Approximate values: calculated results with some random noise added.

The approximate HSE06 hybrid DFT functional places the (0/-1) charge transition level below the CBM for the chlorine-vacancy pair (Cl_S–Vac_S) in zinc blende ZnS (F-43m) (remark: the host may rearrange around Cl_S–v_S(0); the host may rearrange around Cl_S–v_S(-1)) at about 1.0 eV.
For Si on Hf's site in HfO2 (Pca21), approximate HSE06 hybrid DFT gives the (0/-1) charge transition level above the VBM as 5.66 eV.
Result for substitutional P on Si site 21, coordinated by 6 Ti, 1 Ge and 1 Si, in the amorphous layer at the Ti0.50(Si,Ge)0.50/Si0.5Ge0.5 interface (wide sample 3), approximate HSE06+SOC level, segregation energy with respect to a bulk site: -0.98 eV.
Here the pairing energy (positive if bound) for (F_O-Ga_Hf)^+1 formed from F_O^+1 + Ga_Hf^0 for the fluorine-gallium pair (F_O–Ga_Hf) in ordered Hf0.5Zr0.5O2 (Pc, ordered alloy structure) is given by approximate HSE06 hybrid DFT as 0.3 eV.
Entry for diffusion of tungsten-site rhenium via tungsten vacancies in bcc tungsten (remark: The final single points moved r2SCAN's barrier by +0.27 eV, so it depends on the k-points, or on which electronic state a run finds): approximate r2SCAN meta-GGA energy of the highest saddle point for an impurity jump = 2.53 eV.
System: a Sb2Te2Se/HfS3 van der Waals heterostructure (remark: this method failed a lab check: barrier for holes); functional: approximate r²SCAN+rVV10 with HSE06 band edges; valence band offset Ev(HfS3) − Ev(Sb2Te2Se): -0.79 eV.
With the approximate r²SCAN+rVV10 with HSE06 band edges functional, the valence band offset Ev(BaSe) − Ev(GdNbO4) for BaSe(100) (Fm-3m) on GdNbO4(110) (C2/c) (remark: 4f levels left out) works out to 2.23 eV.
Entry for Mg on Si's site next to Mg on Si's site in alpha-quartz SiO2 (P3221) (remark: Mg_Si–Mg_Si(-3) may not be converged; Mg_Si–Mg_Si(-4) may not be converged; Mg_Si–Mg_Si can rearrange into a lower defect): approximate r2SCAN meta-GGA (-3/-4) charge transition level above the VBM = about 4.10 eV.
Within approximate r²SCAN+rVV10 with HSE06 band edges, the valence band offset Ev(HfO2) − Ev(Ge2As2Te5) for HfO2(101) (P42/nmc) on Ge2As2Te5(0001) (P-3m1) comes to -2.7 eV.
For O in an interfacial interstitial site of the GaAs/Ge(110) heterostructure (1.46 × 10¹⁴ atoms per square centimeter), the approximate r2SCAN meta-GGA change in ΔEv and ΔEc (GaAs − Ge) is about 0.03 eV.
